Estimates, from a fitted model

ML-estimated band gap [eV]:
MgZnSbTe = 1.39
AgBi(GeS3)2 = 1.71
SbPOI8 (space group Pnma) = 1.67
AsOF = 4.80
Sr5CaSe5.76S0.24 = 3.61
CsInGe2O6 = 4.21
ScPd0.06Cu0.94Ba0.05O2 = 3.71
AgHgAs0.97Sb0.03S3 = 1.94